Estimates, from a fitted model

Each compound, then its ML-estimated linear thermal expansivity [×10⁻⁶ K⁻¹]
Mg1.98Li0.02Si0.8Sn0.2 13.8
Nb6AlSiGa4 9.3
orthorhombic SrNa2N2Cl2O4 (Cmce, #64) 32.0
Nb3O5 5.7
Rh0.42Ru0.58 7.3
Na2MnO2 (P-3m1) 21.8
NbO3 5.3
Be5Y2Sr3Ge6O23 6.9
LaCr0.8Mg0.2O3 8.8
ScHSe2 14.4
Sb1.85Ga0.15Pb2O7 10.3
Nb2TaS6 11.1
SrB1.94Fe0.06O4 12.4
Pr2Te0.9W0.1O6 8.1
Ge0.5Ce0.5O2 5.9
PbRh2O4 8.2